Estimates for ideal, clean interfaces

At the ML-predicted r2SCAN+rVV10 level, the In (101)–γ-LiAlO2-type LiAlO$_{2}$ (100) interface (remark: this method failed a lab check: a work of adhesion's change between two substrates) shows an ideal work of separation (W$_{sep}$) of 0.4 J/m^2.
At the ML-predicted r2SCAN+rVV10 level, Cmcm Fe3Al2Si4(010) on Pm-3m PdCu3(110) shows a separation work of 4 J/m^2.
According to ML-predicted r2SCAN+rVV10, Co$_{2}$FeGa (100)/trigonal La$_{2}$O$_{3}$ (0001) (remark: this method failed a lab check: work of separation) has a separation work of 1.5 J/m^2.
According to ML-predicted r2SCAN+rVV10, SrSn (010)/Li (110) has a separation work of 0.7 J/m^2.
At the ML-predicted r2SCAN+rVV10 level, TiAl (110)/α-W (100) shows a separation work of 4.7 J/m^2.
According to ML-predicted r2SCAN+rVV10, YbIn (100)/Bi$_{2}$Ti$_{4}$O$_{11}$ (100) (remark: this method failed a lab check: work of separation) has a separation work of 2.3 J/m^2.
At the ML-predicted r2SCAN+rVV10 level, AuSn$_{4}$ (001)/Pd (100) shows a separation work of 3.3 J/m^2.
At the ML-predicted r2SCAN+rVV10 level, CuAl (10-1)/RbTmS$_{2}$ (10-11) (remark: this method failed a lab check: work of separation) shows a separation work of 0.9 J/m^2.
At the ML-predicted r2SCAN+rVV10 level, Ac (111)/NiGe (101) shows a separation work of 2.8 J/m^2.
According to ML-predicted r2SCAN+rVV10, TaNi$_{2}$ (110)/Ga (001) has a separation work of 3.2 J/m^2.
At the ML-predicted r2SCAN+rVV10 level, TiTe$_{2}$ (0001)/Pt$_{2}$Ge$_{3}$ (001) shows a separation work of 0.7 J/m^2.
At the ML-predicted r2SCAN+rVV10 level, Fd-3m YNi2(100) on P63/mmc Ti2AlN(0001) shows a separation work of 4.1 J/m^2.